Within ML-r2SCAN+rVV10, the (310) surface of HgAu2SnS4 (C2/m) (from the bulk band edges) is found to have an ionization energy of 5.8 eV.
Within ML-r2SCAN, amorphous copper-zirconium-tungsten alloy (72 at.% Cu, 17 at.% Zr and 11 at.% W) (remark: a learned potential made the glass) is found to have a formation energy of 0.1 eV/atom.
HgBiLiF6 (10-10) (P-31c) was studied in ML-r2SCAN, where its surface energy equals 0.3 J/m2.
Cu (111) deposited on KBr (110) (rock salt type) was studied in ML-r2SCAN+rVV10 (remark: this method failed a lab check), where its work of separation equals 0.5 J/m².
LiP4Se7 (P-3m1) was studied in ML-r2SCAN+rVV10, where its predicted band gap equals 0.0 eV.
Within ML-r2SCAN, KLiSO3·2H2O (Cm) is found to have a hole mass of 6 m_e.
lithium cyanide (Pmmn) was studied in ML-r2SCAN, where its formation energy equals -0.3 eV/atom.
Within ML-r2SCAN, the (100) surface of Na3MoN3 (Pc) is found to have an ionization energy of 2.8 eV.
amorphous Si63Zr29B8 oxide was studied in ML-r2SCAN with HSE06's shift (remark: a learned potential made the glass; this method failed a lab check), where its predicted Tauc gap equals 5.9 eV.
In0.6875Ga0.3125As/Cd0.125Mg0.875Se on InP(001) was studied in ML-HSE06+SOC (remark: this method failed a lab check), where its electron barrier from the first layer into the second equals 1.0 eV.
The (11-1) surface of ZnTi35N18 (Cm) was studied in ML-r2SCAN, where its surface energy equals 2.3 J/m2.
a-Sr24.7Ta14.5O60.9 was studied in ML-r2SCAN+rVV10 (remark: a learned potential made the glass), where its Young's modulus equals 62 GPa.
Within ML-r2SCAN, MnScGe (Fm-3m) (remark: without LO-TO splitting) is found to have a highest zone-center phonon frequency of 256 cm-1.
The (111) surface of Fe2Ti2ReAl (P4/mmm) was studied in ML-PBEsol, where its work function equals 4.3 eV.
CoLaSrO4 (Cmcm) was studied in ML-PBEsol+U, where its electronic permittivity equals 6.7.
Within ML-r2SCAN, ThCa6O8 (Fm-3m) is found to have an electronic permittivity of 3.4.
Within ML-r2SCAN, IrScLaSrO6 (10-1) (P-1) is found to have an ionization energy of 4.2 eV.
Within ML-r2SCAN, V_La[0] in BiLaO2 (C2/m) (μ_La at the La-rich limit) is found to have a formation energy of 8.3 eV.
Within ML-r2SCAN, Lu3RbSe4 (R-3m) is found to have a bulk modulus of 56 GPa.
a-SiO2/(Ac,Sr)Ox/a-HfO2 (Ac:Sr = 50:50 in the interlayer) was studied in ML-r2SCAN (remark: a learned potential made the glass; this method failed a lab check; the HfO2 is largely crystalline), where its threshold shift equals -0.92 V.
The (Al_Ge + Ge_Al) defect complex in Fe8AlSi2Ge (P4/nmm) (charge: 0) was studied in ML-r2SCAN, where its energy to exchange two nearby atoms equals -0.1 eV.
Within ML-r2SCAN, the (111) surface of CoSi2 (Fm-3m) is found to have an adsorption energy of H by r2SCAN of -0.6 eV.
Within ML-r2SCAN+rVV10, Pnma IrSi(010) on Pm-3m CuAu3(100) (remark: this method failed a lab check) is found to have a work of separation of 3.1 J/m².
Within ML-r2SCAN+rVV10 with HSE06 band edges, the Fe (110)/1L-phosphorene junction (remark: this method failed a lab check) is found to have an electron barrier of 0.6 eV.